Approximate values: calculated results with some random noise added.

Next is Sb on Si's site next to a vacancy of Ge in zinc-blende SiGe (F-43m, an ordered alloy) (remark: Sb_Si–v_Ge(0) can rearrange into a lower defect; Sb_Si–v_Ge(-1) can rearrange into a lower defect; Sb_Si–v_Ge can rearrange into a lower defect), where approximate DFT (r2SCAN) puts the (−1/0) acceptor level above the valence band at about -0.1 eV.
Approximate hybrid DFT (HSE06) predicts the (0/+1) donor level above the valence band for a carbon–zirconium defect pair (CSi–ZrSi) in low quartz (silica) to be about 1.38 eV.
As for an aluminum–lanthanum defect pair (AlHf–LaHf) in HZO (Pc, #7, compositionally ordered alloy) (remark: the host may rearrange around Al_Hf–La_Hf(+1); the host may rearrange around Al_Hf–La_Hf(0)), the (0/+1) donor level above the valence band with approximate DFT (r2SCAN) comes out at -0.28 eV.
The (−2/−1) double acceptor level above the valence band obtained with approximate hybrid DFT (HSE06) for Y on Hf's site next to Y on Hf's site in monoclinic HfO2 (P21/c) is 0.67 eV.
